Surrogate-model predictions

ML-predicted r2SCAN+rVV10 gives Nb(110) deposited on Mo2N(100) a W_sep of 4.4 J/m².